Learned estimates of DFT results for possibly hypothetical materials (not calculations).

Q: What does ML-r2SCAN give for amorphous Si68Al32 oxynitride with 20% N (remark: a learned potential made the glass)?
A: The estimated gap with tail states is 3.90 eV.

Task: estimate the ML-HSE06 result for a-SiYScON (31.1 at.% Si, 5 at.% Y, 2.3 at.% Sc, 38.2 at.% O and 23.4 at.% N) (remark: a learned potential made the glass).
Answer: estimated gap with tail states 4.39 eV

Task: estimate the ML-HSE06 result for a-S-Ge-Te (34 at.% Ge and 24 at.% Te, balance S) (remark: a learned potential made the glass).
Answer: estimated band gap (tail states excluded) 1.92 eV

Task: estimate the ML-HSE06 result for amorphous magnesium silicon lanthanum oxide (Si/(Mg+Si+La) = 0.19, La/(Mg+Si+La) = 0.15) (remark: a learned potential made the glass).
Answer: estimated gap with tail states 5.03 eV

Q: What does ML-r2SCAN+D3 give for amorphous Ge25As7Se68 (remark: a learned potential made the glass)?
A: The estimated band gap (tail states excluded) is 1.76 eV.

Task: estimate the ML-r2SCAN+D3 result for a-As-Si-Sb-Se (24 at.% Si, 20 at.% Sb and 7 at.% Se, balance As) (remark: a learned potential made the glass).
Answer: estimated band gap (tail states excluded) 1.29 eV

Task: estimate the ML-HSE06 result for a-Te-As-Se-Ge (29 at.% As, 20 at.% Se and 14 at.% Ge, balance Te) (remark: a learned potential made the glass).
Answer: estimated band gap (tail states excluded) 1.59 eV

Task: estimate the ML-HSE06 result for a-Se-Sb-Ga-Te (28 at.% Sb, 11 at.% Ga and 9 at.% Te, balance Se) (remark: a learned potential made the glass).
Answer: estimated band gap (tail states excluded) 1.82 eV

Task: estimate the ML-HSE06 result for a-S-Ge-Si-As (25 at.% Ge, 14 at.% Si and 8 at.% As, balance S) (remark: a learned potential made the glass).
Answer: estimated band gap (tail states excluded) 2.51 eV

Task: estimate the ML-HSE06 result for a-Se-Sb-As (25 at.% Sb and 22 at.% As, balance Se) (remark: a learned potential made the glass).
Answer: estimated band gap (tail states excluded) 1.89 eV

Q: What does ML-HSE06 give for a-As-Se-Te-Ga (25 at.% Se, 11 at.% Te and 9 at.% Ga, balance As) (remark: a learned potential made the glass)?
A: The estimated band gap (tail states excluded) is 1.71 eV.

Q: What does ML-HSE06 give for a-Te-Ge (11 at.% Ge, balance Te) (remark: a learned potential made the glass)?
A: The estimated band gap (tail states excluded) is 1.17 eV.

Task: estimate the ML-HSE06 result for amorphous Sb54Sr46 oxide (remark: a learned potential made the glass).
Answer: estimated gap with tail states 3.97 eV

Q: What does ML-HSE06 give for amorphous As20Sb19Ge11Se41Te9 (remark: a learned potential made the glass)?
A: The estimated band gap (tail states excluded) is 1.80 eV.

Q: What does ML-r2SCAN+D3 give for a-Se-Ge-Te (23 at.% Ge and 8 at.% Te, balance Se) (remark: a learned potential made the glass)?
A: The estimated band gap (tail states excluded) is 1.65 eV.

Q: What does ML-r2SCAN give for a-GeTiTaON (15.8 at.% Ge, 15.8 at.% Ti, 2.8 at.% Ta, 56.4 at.% O and 9.2 at.% N) (remark: a learned potential made the glass)?
A: The estimated gap with tail states is 2.55 eV.

Task: estimate the ML-r2SCAN result for amorphous aluminum lanthanum silicon oxide (La/(Al+La+Si) = 0.41, Si/(Al+La+Si) = 0.08) (remark: a learned potential made the glass).
Answer: estimated gap with tail states 4.18 eV

Task: estimate the ML-HSE06 result for a-Se-Ge-Te (33 at.% Ge and 31 at.% Te, balance Se) (remark: a learned potential made the glass).
Answer: estimated band gap (tail states excluded) 1.60 eV

Task: estimate the ML-r2SCAN result for amorphous silicon tantalum titanium oxide (Si0.77Ta0.19Ti0.04O2.095) (remark: a learned potential made the glass).
Answer: estimated gap with tail states 4.08 eV

Task: estimate the ML-HSE06 result for a-SiScYON (28 at.% Si, 4.9 at.% Sc, 4.9 at.% Y, 45.4 at.% O and 16.8 at.% N) (remark: a learned potential made the glass).
Answer: estimated gap with tail states 4.54 eV

Q: What does ML-r2SCAN give for amorphous Sb83Ta17 oxynitride with 12% N (remark: a learned potential made the glass)?
A: The estimated gap with tail states is 2.42 eV.

Q: What does ML-r2SCAN+D3 give for a-S-Ge-Y (43 at.% Ge and 11 at.% Y, balance S) (remark: a learned potential made the glass)?
A: The estimated band gap (tail states excluded) is 1.75 eV.

Task: estimate the ML-r2SCAN result for amorphous tantalum silicon strontium aluminum oxide (Si/(Ta+Si+Sr+Al) = 0.34, Sr/(Ta+Si+Sr+Al) = 0.12, Al/(Ta+Si+Sr+Al) = 0.1) (remark: a learned potential made the glass).
Answer: estimated gap with tail states 3.91 eV

Q: What does ML-HSE06 give for amorphous silicon tantalum strontium oxide (Si0.77Ta0.13Sr0.1O1.965) (remark: a learned potential made the glass)?
A: The estimated gap with tail states is 5.19 eV.

Q: What does ML-r2SCAN+D3 give for a-S-Se-Ge-Si-Sb (27 at.% Se, 22 at.% Ge, 10 at.% Si and 9 at.% Sb, balance S) (remark: a learned potential made the glass)?
A: The estimated band gap (tail states excluded) is 1.88 eV.

Task: estimate the ML-r2SCAN+D3 result for amorphous Ge14Te86 (remark: a learned potential made the glass).
Answer: estimated band gap (tail states excluded) 0.91 eV

Task: estimate the ML-HSE06 result for amorphous S52Sr48 oxynitride with 38% N (remark: a learned potential made the glass).
Answer: estimated gap with tail states 3.91 eV

Q: What does ML-r2SCAN+D3 give for a-S-As-Se-Si (19 at.% As, 9 at.% Se and 7 at.% Si, balance S) (remark: a learned potential made the glass)?
A: The estimated band gap (tail states excluded) is 2.18 eV.

Q: What does ML-HSE06 give for amorphous Sb80La20 oxynitride with 29% N (remark: a learned potential made the glass)?
A: The estimated gap with tail states is 2.88 eV.

Task: estimate the ML-r2SCAN+D3 result for a-Te-Si-Sb (9 at.% Si and 5 at.% Sb, balance Te) (remark: a learned potential made the glass).
Answer: estimated band gap (tail states excluded) 0.93 eV

Q: What does ML-HSE06 give for amorphous silicon aluminum strontium oxide (Al/(Si+Al+Sr) = 0.44, Sr/(Si+Al+Sr) = 0.09) (remark: a learned potential made the glass)?
A: The estimated gap with tail states is 5.57 eV.

Task: estimate the ML-r2SCAN+D3 result for a-Se-Ge-Si-S (29 at.% Ge, 18 at.% Si and 16 at.% S, balance Se) (remark: a learned potential made the glass).
Answer: estimated band gap (tail states excluded) 1.75 eV